{"compound": "tetragonal Cu4 S4 Zr1", "space_group": "I4̄2m", "system": "neutral V_Cu defect, Cu-rich limit", "method": "ML-r²SCAN", "formation energy [eV]": 0.5}
{"compound": "monoclinic Be2 Ni2 Pt1 Sn1(101̄) surface", "space_group": "C2/m", "method": "ML-r²SCAN", "work function [eV]": 4.6}
{"compound": "cubic C1 Ta3 V3", "space_group": "Fd3̄m", "system": "neutral v_C defect, C-rich limit", "method": "ML-r²SCAN", "formation energy [eV]": 3.0}
{"compound": "ScYS3", "space_group": "P21/m", "method": "ML-r2SCAN+rVV10", "formation energy [eV/atom]": -2.3}